Surrogate-model predictions

Calculations on Mg on Ge's site next to Te on Ge's site in diamond-cubic Ge (Fd-3m) with estimated hybrid DFT (HSE06) yield an E_bind (energy cost of separating the pair) for neutral pair from neutral constituents of 3.03 eV.